Q: What does ML-HSE06+SOC give for an Al₀.₅In₀.₅Sb/In₀.₈₁₂₅Al₀.₁₈₇₅As₀.₅₆₂₅Sb₀.₄₃₇₅ heterostructure, coherently strained to (001)-oriented InAs (remark: this method failed a lab check)?
A: The conduction band step from In₀.₅Al₀.₅Sb to In₀.₈₁₂₅Al₀.₁₈₇₅As₀.₅₆₂₅Sb₀.₄₃₇₅ is -0.8 eV.

Task: estimate the ML-r²SCAN result for Cu2 Ir10 Ni3 Ti3 Zn2 in P4/nmm.
Answer: bare plasma frequency ω_pl 4.0 eV